Throughout this document, values are a machine-learned model's estimates of what the named functional would produce, not calculations or measurements. Some random noise has been added.

In this work, the dopant segregation energy (positive if the dopant prefers the semiconductor interior to every interface site) for the Bi-on-Si substitution where LaZn meets Si(001) (remark: an idealized interface) at the ML-predicted r2SCAN level is about -2.09 eV.
For reference, the ML-predicted r2SCAN+rVV10 relaxed work of separation (impurity left on the energetically preferred surface) for Sn-ended SrSnO3(010) (orthorhombic perovskite structure) coated with Co(0001), with 1.0e15 atoms/cm² of Ti at the boundary (remark: this method failed a lab check: a work of adhesion's change between two substrates) is about 3.4 J/m².
This section concerns interstitial Ti at the boundary between Ge(001) and a film of PdSi (MnP type) (remark: an idealized interface), whose segregation energy (energy change on moving the dopant from inside the semiconductor to its most stable interface site) in ML-predicted r2SCAN is about -2.8 eV.
Entry for a single F interstitial at the interface of Si(001) with an overlayer of Ni (remark: an idealized interface): ML-predicted r2SCAN segregation energy (negative when the best interface site is more stable than a site inside the semiconductor) = -1.8 eV.
